Estimates, from a fitted model

Columns: ML-estimated atomic volume Ω [Å³]; ML-estimated Debye θ [K]
K₃Ca₂YO₆: 16.41 426
Ba₂Na₂WS₃.₉₆Te₀.₀₄O₂: 23.7 210
C₃H₁.₅Cr₀.₅Se: 14.77 214
K₀.₂₉Na₀.₇₁NbO₃: 12.54 501
Rb2KMnC6N6: 20.1 210
Ba₀.₀₃Ca₀.₉₇O: 14.17 613
ZrCr₆Ge₆: 14.23 496
NdSbO₄ (neodymium orthoantimonate): 13.46 421
Ag₂VO₄: 13.44 242
Ni₂SbHO₃F₂ (space group #62): 11.65 360
SmGdSb₂O₈ (space group #141): 13.87 383
C₆HO₆F₃Br₂: 14.35 191
Zn₂TeS₃F₂: 19.68 260
K2FeNiF7: 14.04 403
LiAsH₂OF₆: 11.18 285
Ho₄I₃S₃N: 27.3 180
Cs₃SiS₃: 34.0 151
CdH12C6S2I4Br2: 17.99 148
GaCrO3: 9.72 633
Mg₂Mo₃Na₂O₁₂: 13.77 392
NaH₄CSNbO₂: 12.91 298
La₈Ta₇S₂₂: 21.1 276
KSnC2ClO4 (space group P21/c): 17.82 233
SeSi: 24.2 244